Machine-learning estimates (not calculations)

ML-r2SCAN+rVV10 gives As3 S8 Ti1 Y3 (R-3m, no. 166) a volume of 23.4 A^3/atom. ML-r2SCAN meta-GGA gives Ag1 Cu5 Ga4 (P4mm, no. 99) a cohesive energy of 3.39 eV atom⁻¹. ML-r2SCAN+U predicts that a (010) slab of Ca3 Co4 O4 Pa6 Te18 (Fmm2, no. 42) has a position of filled surface states above the valence band edge of 0.249 eV. ML-r2SCAN shifted to the HSE06 gap gives Ca1 F6 Zr1 (P-1, no. 2) a threshold energy for direct absorption of 10 per micrometer of 9.36 eV. ML-r2SCAN+rVV10 predicts that Cl2 Cu1 Ge4 H3 O2 (P21/c, no. 14) has a universal anisotropy index (5G_V/G_R + K_V/K_R − 6) of 1.58. ML-DFT (PBEsol) predicts that Li2CoGa (I-4m2) has a magnetic moment of 0.001 Bohr magnetons per atom. ML-r2SCAN+rVV10 gives As1 Ga2 S4 (P4/nnc, no. 126) an effective hole mass parallel to the ab plane of 1.40 mₑ. ML-r2SCAN+rVV10 predicts that K2Te (110)/cubic PbTiO3 (100) has an interface dipole (ID) of -0.48 eV. ML-r2SCAN meta-GGA predicts that Se2 Te1 Zn2 Zr1 (C2/m, no. 12) has an elastic stiffness constant C33 of 76 GPa. ML-DD-RSH-CAM gives aluminum at the silicon position in Ru1 Si1 (P213, no. 198) (remark: further charges may be stable) a (0/−1) level's depth below the conduction band minimum of 0.72 eV. ML-r2SCAN+rVV10 gives Au3 Bi2 Fr1 K2 (R-3m, no. 166) an E_coh with spin-orbit coupling of 2.71 eV atom⁻¹. ML-r2SCAN meta-GGA gives C8H12ClNO6 (P-1) a non-SOC r2SCAN band gap of 3.76 eV.